Estimated by a model fitted to DFT

Within ML-predicted r2SCAN+rVV10, Sr(001) on Sn-ended Zr2SnC(0001) (211 MAX structure) (remark: this method has passed no lab check, and failed one on pairs that react) is found to have an interface separation energy of 2.04 J/m2.